formula; space group; case; theory; remark; result
amorphous Co65Si20Ge15; -; -; ML-r²SCAN; a learned potential made the glass; volumetric mass density 7.91 g/cm^3
MgCd3WSe7; No. 5; antisite Se on the Mg sublattice; ML-HSE06; further charges may be stable; (1+/0) charge transition level above the VBM 0.48 eV
monolayer PdS2 on TaN(110); -; -; ML-r2SCAN+rVV10 with HSE06 band edges; this method failed a lab check; n-type Schottky barrier 1.17 eV
amorphous 77.7Nb2O5-16.5Al2O3-5.8TiO2 (mol%); -; -; ML-r2SCAN+rVV10; a learned potential made the glass; formation energy per atom (E_form) -2.90 eV atom⁻¹
Y4As2Se3; P-3m1; at 300 K; ML-r²SCAN; -; lattice thermal conductivity without isotope scattering 5.5 W/(m·K)
Ir2GaSn; Fm-3m; -; ML-r²SCAN; -; bulk modulus B0 206 GPa
(20-1)-oriented ordered Li0.5Cs0.5F2 surface; No. 15; -; ML-r²SCAN; -; E_surf 0.21 J m-2
Ti3B2; No. 127; -; ML-r²SCAN; without LO-TO splitting; maximum zone-center phonon frequency (no LO-TO splitting) 678 1/cm
HfW gate electrode on amorphous SiO2; -; -; ML-r²SCAN; "a learned potential made the glass; this method failed a lab check"; effective work function (EWF) 3.77 eV
CdSnSeTe; No. 160; one cadmium and one tin atom with their lattice sites swapped, charge: 0; ML-r²SCAN; -; E_f (close antisite pair) 0.07 eV
ZnGe2P2; No. 141; neutral Zn vacancy, Zn-rich; ML-r²SCAN; -; E_f 2.15 eV
La4MgSe7N2; No. 5; -; ML-r2SCAN+rVV10; without LO-TO splitting; maximum zone-center phonon frequency (no LO-TO splitting) 932 1/cm